These calculated values have been blurred a little, so none is exact

Calculations on a nearest-neighbor pair of Ca on the Ga site and As substituting for N in wurtzite GaN (P63mc) with approximate HSE06 (remark: As_N–Ca_Ga can rearrange into a lower defect) yield a ε(+1/0) − E_V of 0.65 eV.